Estimated by a model fitted to DFT

Compound & Theory & Remark & Interfacial work of separation [J m-2] \\
\hline
Ho(101̄0)/CaZnF₄(001) junction & ML-predicted r2SCAN+rVV10 & this method failed a lab check: work of separation & 2.34 \\
PtCoO₂(0001)/Ru₂Si(010) junction & ML-predicted r2SCAN+rVV10 & - & 5.7 \\
MgB₉N(0001)/AgCoO₂(0001) junction & ML-predicted r2SCAN+rVV10 & - & 2.35 \\
I4/mmm NbGa3(101) on Immm K2PtS2(011) & ML-predicted r2SCAN+rVV10 & this method failed a lab check: work of separation & 0.69 \\
Nb₂Se(001)/CuAu(110) junction & ML-predicted r2SCAN+rVV10 & - & 1.51 \\
TmNiSb(100)/SrTiO₃(100) junction & ML-predicted r2SCAN+rVV10 & - & 1.68 \\
WB₂(0001)/CdF₂(111) junction & ML-predicted r2SCAN+rVV10 & this method failed a lab check: work of separation & 1.49 \\
Pm-3m SmRh(100) on Pm-3m SrTiO3(100) & ML-predicted r2SCAN+rVV10 & this method failed a lab check: work of separation & 2.67 \\
Yb(100)/Sc₂Si₂O₇(110) junction & ML-predicted r2SCAN+rVV10 & this method failed a lab check: work of separation & 0.98 \\
NiAl(111)/Ca(110) junction & ML-predicted r2SCAN+rVV10 & - & 2.59 \\
MoSi₂(101)/TiO₂(110) (P4₂/mnm) junction & ML-predicted r2SCAN+rVV10 & this method failed a lab check: work of separation & 1.39 \\
ZrRh₃(111)/Zn₂PN₃(100) junction & ML-predicted r2SCAN+rVV10 & this method failed a lab check: work of separation & 2.28 \\
Pt(110)/CuS₂(100) junction & ML-predicted r2SCAN+rVV10 & - & 2.19 \\
Mg(101̄0)/Ni₂B(101) junction & ML-predicted r2SCAN+rVV10 & - & 2.98 \\
Ag₃Sn(100)/ThRh₃(111) junction & ML-predicted r2SCAN+rVV10 & - & 2.88 \\
monoclinic MoTe₂(001)/BaCu₂Se₂(001) junction & ML-predicted r2SCAN+rVV10 & this method failed a lab check: work of separation & 0.49 \\
Hf₃AlN(001)/Re(0001) junction & ML-predicted r2SCAN+rVV10 & - & 4.24 \\
RbSmSe₂(101̄4)/CaCl₂(110) junction & ML-predicted r2SCAN+rVV10 & - & 0.63 \\
Pm-3m ThRh3(100) on P-4m2 Ga2AsP(001) [zincblende (100)] & ML-predicted r2SCAN+rVV10 & this method failed a lab check: work of separation & 3.89 \\
VTc(110)/As(0001) junction & ML-predicted r2SCAN+rVV10 & - & 1.97 \\
F-43m BN(110) on P42/nmc HfO2(100) & ML-predicted r2SCAN+rVV10 & - & 2.41 \\
MnPt(001)/tetragonal MoO₂(100) junction & ML-predicted r2SCAN+rVV10 & - & 2.34 \\
IrSi(010)/Rb₂PtS₂(011) junction & ML-predicted r2SCAN+rVV10 & this method failed a lab check: work of separation & 0.63 \\
ZnTe(110)/cubic GeTe(110) junction & ML-predicted r2SCAN+rVV10 & - & 0.64 \\
Pt₃Si(101̄)/PtO₂(010) junction & ML-predicted r2SCAN+rVV10 & this method failed a lab check: work of separation & 2.74 \\
Pd₂Si(101̄0)/LaMg₃(100) junction & ML-predicted r2SCAN+rVV10 & - & 2.89 \\
YP(100)/MgAl₂O₄(100) junction & ML-predicted r2SCAN+rVV10 & this method failed a lab check: work of separation & 1.88 \\
interface between Cd(0001) and PbO(001) & ML-predicted r2SCAN+rVV10 & this method failed a lab check: a work of adhesion's change between two substrates & 0.42 \\
interface between Na(110) and Ga-terminated Ti₂GaC(0001) & ML-predicted r2SCAN+rVV10 & this method has passed no lab check, and failed one on pairs that react & 1.26 \\
Cmcm CaTi2O4(010) on Fm-3m VH2(110) & ML-predicted r2SCAN+rVV10 & - & 2.42 \\
Pd₃Te₂(010)/FeCo(110) junction & ML-predicted r2SCAN+rVV10 & - & 2.77 \\
Pd₂Ge(112̄1)/Pd₄S(110) junction & ML-predicted r2SCAN+rVV10 & - & 3.09 \\